Task: estimate the ML-DFT-HSE06 result for Sc2BiF3 (I4mm, no. 107).
Answer: estimated band-gap energy 0.10 eV

Q: What does ML-DFT-r2SCAN give for In3GdO6 (P2/c, no. 13)?
A: The compression modulus is 161 GPa.

Task: estimate the ML-r2SCAN+rVV10 result for a body-centered tetragonal In (110)/cubic SiGe (110) stack (remark: this method failed a lab check).
Answer: interfacial work of separation 1.48 J m⁻²

Q: What does ML-r2SCAN with HSE06 band edges give for the PdSn3/Si (111) contact (remark: this method failed a lab check)?
A: The barrier height ΦBn is 0.69 eV.

Task: estimate the ML-DFT-r2SCAN result for Au3Pb9Ir3V (Pm-3m, no. 221).
Answer: shear modulus 26.7 GPa

Task: estimate the ML-DFT-r2SCAN result for the HfSi2/GaAs (110) contact.
Answer: specific interface energy γi 0.70 J m⁻²

Task: estimate the ML model of the study of adsorption in HSE06 (starting from r2SCAN's structures) result for the (331) facet of Si2NbIn (Fm-3m, no. 225).
Answer: energy of oxygen adsorption with the Heyd–Scuseria–Ernzerhof (HSE06) functional -0.70 eV

Q: What does ML-r2SCAN+rVV10 give for a hexagonal Co (10-11)/rhombohedral Bi2Se3 (0001) stack (remark: this method failed a lab check)?
A: The interfacial work of separation is 1.57 J m⁻².

Q: What does ML-r2SCAN+rVV10 give for a cubic RbCl (100)/zinc-blende BeTe (110) stack (remark: this method failed a lab check)?
A: The interfacial work of separation is 0.13 J m⁻².

Task: estimate the ML-r2SCAN with HSE06 band edges result for a native germanium interstitial in In3CdGeN5 (P2_1, no. 4) (remark: further charges may be stable).
Answer: acceptor ionization energy (0/−) 1.74 eV

Task: estimate the ML-DFT-r2SCAN result for the (111) surface of ScMgRh2 (Fm-3m).
Answer: E_ads(Cl) from r2SCAN -2.36 eV

Q: What does ML-DFT-r2SCAN give for KH18C23N9O5 (P-3m1, no. 164) (for T = 300 K)?
A: The isotopically pure lattice thermal conductivity is 1.74 W/mK.

Q: What does ML-r2SCAN+rVV10 with HSE06 band edges give for orthorhombic Sb2S3 (100) on a monoclinic V2Se9 (110) substrate?
A: The VBO (film relative to the substrate) is -0.38 eV.

Q: What does ML-r2SCAN+rVV10 give for a two-layer MnCoTe4 slab (remark: this method failed a lab check)?
A: The work of adhesion is 0.512 J m⁻².

Q: What does ML-DFT-r2SCAN give for the (11-20) surface of LaMgZn (P-62m)?
A: The specific surface energy is 0.97 J m⁻².

Q: What does ML-DFT-HSE06 give for CdCaLa4O8 (R3m, no. 160)?
A: The estimated band-gap energy is 4.07 eV.